At the ML-r²SCAN level, tantalum in contact with boron phosphide (001) shows an energy per unit interface area of 0.8 J m⁻².

At the ML-r²SCAN level, K on Ge(111) shows an energy per unit interface area of 0.0 J m⁻².

At the ML-r²SCAN level, TaPt3 in contact with AlGaN2 (10-10) shows an energy per unit interface area of 1.8 J m⁻².

According to ML-r²SCAN, hafnium monosilicide in contact with aluminum nitride (0001) has an energy per unit interface area of 2.3 J m⁻².

According to ML-r²SCAN, hafnium in contact with gallium nitride (0001) has an energy per unit interface area of -3.6 J m⁻².

At the ML-r²SCAN level, beryllium in contact with Ga2AsSb (001) shows an energy per unit interface area of 1.5 J m⁻².

According to ML-r²SCAN, Pd2As in contact with silicon (111) has an energy per unit interface area of -0.4 J m⁻².

At the ML-r²SCAN level, YIr2 in contact with InAlAs2 (001) shows an energy per unit interface area of 0.4 J m⁻².